tetragonal Bi2MgO6(110) covered by cubic Cu(110) by ML-r2SCAN+rVV10 with HSE06 band edges (remark: this method failed a lab check) → n-SBH -0.93 eV
PbSnO3/PbZrO3 on KTa0.5Nb0.5O3(001) by an ML model of a dielectric-dependent hybrid + SOC (remark: this method failed a lab check) → valence band offset of PbSnO3 with respect to PbZrO3 -0.32 eV
K8Ra4U3P2O20 [P-1] by ML-DFT-HSE06 → ion-clamped dielectric constant 3.09
(111) LaGeSe2 surface [P21/c], from the bulk band edges by ML-DFT-r2SCAN → IP 4.53 eV
W2Ta5 [R-3m] by ML-DFT-r2SCAN → shear modulus 72 GPa
BaKBP2O8 [Cc], (Ba_K + K_Ba) defect complex, charge: 0 by ML-r2SCAN+U → E_f (close antisite pair) 0.34 eV
BiSm2Te [R-3m] by ML-DFT-r2SCAN → unscreened plasma frequency 4.23 eV
IrTe2/ML PdS2 contact by ML-r2SCAN+rVV10 → W_ad (unrelaxed) 0.31 J/m2
NiV2O6 (nickel(II) metavanadate) [Pmma] by ML-r2SCAN+U → electron band mass 3.1 m0
amorphous Ga52Ti42La6 oxide by ML-DFT-r2SCAN (remark: a learned potential made the glass) → formation energy per atom -2.68 eV per atom
Ta (elemental tantalum) [Pm-3n], dilute solid solution of tungsten by ML-DFT-r2SCAN → E_sol relative to the pure solute element -0.10 eV
Pr2Ru2O7 [Fd-3m], Pr and Ru on each other's sites, charge: 0 by ML-DFT-r2SCAN → E_f (close antisite pair) 3.20 eV
Ta2Ni3O8 [C2/c] by ML-r2SCAN0 → low-frequency dielectric constant 11.7
Hg0.5625Cd0.4375S0.25Se0.75/InAlAs (In fraction 0.3125) heterojunction, strained to In0.25Al0.75Sb (001) by ML-HSE06 + SOC (remark: this method failed a lab check) → conduction band offset of In0.3125Al0.6875As with respect to Hg0.5625Cd0.4375S0.25Se0.75 1.05 eV
Si(001)–RhTe2 interface, with segregated P by ML-r2SCAN with HSE06 band edges (remark: this method failed a lab check) → n-SBH 0.42 eV
Tc5Au [F-43m] by ML-DFT-r2SCAN → shear modulus 73 GPa
(001) ZnRhMn surface [Cm] by ML-DFT-r2SCAN → surface energy γ 1.63 J/m2
TiTe2/ML GaTe contact by ML-r2SCAN+rVV10 with HSE06 band edges (remark: this method failed a lab check) → n-SBH 1.33 eV
Cd2Se3 [P-3m1], (0001) surface by ML-r2SCAN+rVV10 → workfunction 6.11 eV
Ag3SrGe [P4/nmm] by ML-DFT-r2SCAN → shear modulus 21.2 GPa
YScO3/SrZr0.25Sn0.75O3 heterojunction, strained to SrSnO3 (001) by an ML model of a dielectric-dependent hybrid + SOC (remark: this method failed a lab check) → valence band offset of YScO3 with respect to SrZr0.25Sn0.75O3 0.74 eV
Ba14HfTa2Ag7Sn15 [C2/c] by ML-DFT-r2SCAN → ΔE_f -0.57 eV per atom
Ca2TeO5 [P42/mmc] by ML-r2SCAN+rVV10 → predicted bandgap energy 2.42 eV
BaLa2AlO4N [I4/mcm], La migration by the vacancy mechanism, charge: 2, path: the easiest by ML-r2SCAN on a learned potential's paths → activation energy for migration 2.69 eV
α-elemental chromium, dilute solid solution of iron by ML-DFT-r2SCAN → E_sol relative to the pure solute element 0.59 eV
(211) face-centered cubic elemental barium surface by ML-DFT-r2SCAN → surface energy γ 0.35 J/m2
ScCeGeSi2 [Cmcm] by ML-DFT-r2SCAN → ΔE_f -0.73 eV per atom
GaSn2 [Cmcm] by ML-DFT-r2SCAN → bulk modulus K 50.1 GPa
BaGa4Te7 [Pmn21], Te migration by the interstitial mechanism, charge: 2, path: the easiest by ML-r2SCAN on a learned potential's paths → activation energy for migration 0.39 eV
AgMg(110) coating on La2SiO5(−101) (X1 oxyorthosilicate structure) by ML-r2SCAN+rVV10 (remark: this method failed a lab check) → work of separation 0.95 J/m2
BL LaAgP2Se6 by ML-r2SCAN+rVV10 (remark: this method failed a lab check) → work of separation 0.261 J/m2
NiNaAsO4 [P21/c], T = 300 K by ML-r2SCAN+U → lattice contribution to thermal conductivity in the isotopically pure limit 3.3 W m⁻¹ K⁻¹